Task: estimate the ML-r²SCAN result for MgVFe3Mo7 (space group R-3m).
Answer: spin polarization of the current 1 %

Q: What does ML-r²SCAN give for GeRuSiTi₂ (space group Pm)?
A: The spin polarization of the current is 0 %.

Task: estimate the ML-r2SCAN+rVV10 result for Au₄Mn₄Mo₆Te₈Zr (space group I4mm).
Answer: spin polarization of the current 3 %

Q: What does ML-r²SCAN give for Hf9Sc3Mn8Fe4 (space group Pmm2)?
A: The spin polarization of the current is 16 %.

Task: estimate the ML-r²SCAN result for Mn5Cu15Ni16 (space group P-6m2).
Answer: spin polarization of the current 61 %

Task: estimate the ML-r²SCAN result for C₃CuTa₂Zr₂ (space group P6₃/mmc).
Answer: spin polarization of the current -1 %

Q: What does ML-r²SCAN give for V2Co2Au (space group P4/mbm)?
A: The spin polarization of the current is 1 %.

Task: estimate the ML-r²SCAN result for AuVY₂ (space group Fm-3m).
Answer: spin polarization of the current -11 %

Q: What does ML-r²SCAN give for HfFe2Pd (space group P4/mmm)?
A: The spin polarization of the current is -21 %.

Task: estimate the ML-r²SCAN result for NiSb₂Ti₄ (space group I4/mcm).
Answer: spin polarization of the current 15 %

Q: What does ML-r²SCAN give for Al₉Co₃Ga₃Mn₁₆Ni (space group I4/mmm)?
A: The spin polarization of the current is 41 %.

Task: estimate the ML-r²SCAN result for Co₇Mn₉Ni₉Sb₇W (space group C2/m).
Answer: spin polarization of the current 85 %

Task: estimate the ML-r²SCAN result for Co₃Ga₂Pt₄ (space group C2/m).
Answer: spin polarization of the current 63 %

Task: estimate the ML-r²SCAN result for AlRh₂U₂ (space group C2/c).
Answer: spin polarization of the current -46 %

Task: estimate the ML-r²SCAN result for As₅Ca₅Co₂Fe₃In₂ (space group P-42m).
Answer: spin polarization of the current 28 %

Q: What does ML-r²SCAN give for CoNi₄Sn₅ (space group P4/mmm)?
A: The spin polarization of the current is 31 %.

Task: estimate the ML-r²SCAN result for FeSbZn (space group P4/nmm).
Answer: spin polarization of the current 63 %

Task: estimate the ML-r²SCAN result for Cr₂NbW (space group Fm-3m).
Answer: spin polarization of the current -32 %

Task: estimate the ML-r²SCAN result for Hf₆MnSe₂ (space group P-62m).
Answer: spin polarization of the current 20 %

Q: What does ML-r²SCAN give for Co₅Mn₃ (space group R-3m)?
A: The spin polarization of the current is 77 %.

Task: estimate the ML-r²SCAN result for Hf₃NiPt₂ (space group P-3m1).
Answer: spin polarization of the current 1 %

Q: What does ML-r²SCAN give for AuCu₅Pt₆ (space group Immm)?
A: The spin polarization of the current is 20 %.

Q: What does ML-r²SCAN give for GeMoNi (space group Pnma)?
A: The spin polarization of the current is 2 %.

Task: estimate the ML-r2SCAN+U result for Zn3Co2NiAu6O18 (space group P1).
Answer: spin polarization of the current 46 %